Estimates, from a fitted model

ML-estimated cell parameter c [Å]:
Ta$_2$NbTe$_6$ (P4$_2$/mnm) is 9.2
Ba$_3$In$_2$TeO$_9$ (P6$_3$/mmc) is 12.5
Ti$_{0.6}$Zr$_{0.4}$ (P6$_3$/mmc) is 6.9
ScCuRh (P$\bar{6}$2m) is 5.4
Ba2MnNi2As2O2 (I4/mmm) is 19.2
BaOSn3 (I4mm) is 12.2
Na$_4$BeAlGe$_4$ClO$_{12}$ (I$\bar{4}$) is 8.0
Sm$_{1.48}$Ca$_{0.52}$NiO$_4$ (I4/mmm) is 13.9
La$_{0.9}$Ce$_{0.1}$FeSiH (P4/nmm) is 7.9
Zr$_{1.9}$Nb$_{0.1}$AlC (P6$_3$/mmc) is 16.8
Ti$_2$SeSb (P6$_3$/mmc) is 9.8
Mn$_{0.99}$Cr$_{0.01}$As$_{0.968}$ (P6$_3$/mmc) is 5.9
Ba$_3$HfRu$_2$O$_9$ (P6$_3$/mmc) is 14.4
Na$_6$FeS$_4$ (P6$_3$mc) is 6.7
Ga$_{0.92}$Ru$_{1.08}$N$_{1.84}$O$_{0.16}$ (P6$_3$/mmc) is 11.0
BaGaF$_6$ (R$\bar{3}$) is 7.6
Sm$_{0.96}$Ce$_{0.04}$Al$_{1.05}$Ge$_{0.96}$ (I4$_1$md) is 15.2
Rb$_2$NaScCl$_6$ (R$\bar{3}$m) is 17.6
PrNiPd (P-62m) is 5.4
PbTi$_{0.43}$Hf$_{0.57}$O$_3$ (P4mm) is 5.4
YMnSbO (P4/nmm) is 9.8
Sr$_3$FeIr$_2$O$_9$ (P6$_3$/mmc) is 12.0
Rb3NiH5 (P4/mbm) is 6.9
Mg$_5$S$_3$ (P6$_3$/mcm) is 11.0